# Values estimated by a neural network (not calculations)

When MoZrFr₄F₁₀ (I4̄, tetragonal) is calculated with ML-r²SCAN+U+rVV10 shifted to the HSE06 gap, the estimated E_onset − Eg is 1.601 eV.

When Ta₂Zr₂PuCs₃O₁₂ (Pbcm, orthorhombic) is calculated with ML-r²SCAN shifted to the HSE06 gap, the estimated E_onset − Eg is 0.164 eV.

When K₃RbH₄PtAu₂ (Amm2, orthorhombic) is calculated with ML-r²SCAN shifted to the HSE06 gap, the estimated E_onset − Eg is 0.283 eV.

We ran ML-r²SCAN+rVV10 shifted to the HSE06 gap on Cs2MgAt2Cl2 (I4/mmm) and found that its estimated E_onset − Eg is 0.153 eV.

When La₂GeO₄CN₂ (P2₁/c, monoclinic) is calculated with ML-r²SCAN shifted to the HSE06 gap, the estimated E_onset − Eg is 0.161 eV.

When NbInCu₂S₄ (Ama2, orthorhombic) is calculated with ML-r²SCAN shifted to the HSE06 gap, the estimated E_onset − Eg is 0.180 eV.

When CuLa₂S₄ (P2₁/c, monoclinic) is calculated with ML-r²SCAN shifted to the HSE06 gap, the estimated E_onset − Eg is 0.151 eV.

We ran ML-r²SCAN shifted to the HSE06 gap on IrAlMn₄Na₂O₁₀ (P1̄, triclinic) and found that its estimated E_onset − Eg is 0.106 eV.

We ran ML-r²SCAN shifted to the HSE06 gap on Pd(PO4)(OH) (P21/c) and found that its estimated E_onset − Eg is 0.156 eV.

When Cs2GeHBr3 (P3m1) is calculated with ML-r²SCAN+rVV10 shifted to the HSE06 gap, the estimated E_onset − Eg is 0.034 eV.

We ran ML-r²SCAN+rVV10 shifted to the HSE06 gap on C₁₀H₈BCl₂As₂ (I4̄, tetragonal) and found that its estimated E_onset − Eg is 0.082 eV.

When TiTa₃Sb₆O₂₄ (P1, triclinic) is calculated with ML-r²SCAN+U shifted to the HSE06 gap, the estimated E_onset − Eg is 0.691 eV.

We ran ML-r²SCAN+rVV10 shifted to the HSE06 gap on CaK₂Br₄ (Pbam, orthorhombic) and found that its estimated E_onset − Eg is 0.106 eV.

When Na₆SrF₈ (R3̄, rhombohedral) is calculated with ML-r²SCAN shifted to the HSE06 gap, the estimated E_onset − Eg is 0.010 eV.

We ran ML-r²SCAN+U shifted to the HSE06 gap on BaFe₂As₂O₈ (P1, triclinic) and found that its estimated E_onset − Eg is 0.827 eV.

When Tl2Ca(SeO3)2 (R-3m) is calculated with ML-r²SCAN shifted to the HSE06 gap, the estimated E_onset − Eg is 0.179 eV.